Learned estimates of DFT results for materials that may not exist.

At the ML-r2SCAN with HSE06 band edges level, the MgIr2/Ga2AsP(001) contact (remark: this method failed a lab check) shows a Schottky barrier to the conduction band of 0.98 eV.
According to ML-r2SCAN, orthorhombic rubidium fluoroberyllate [No. 62] has a formation energy from the elements of -3.33 eV atom⁻¹.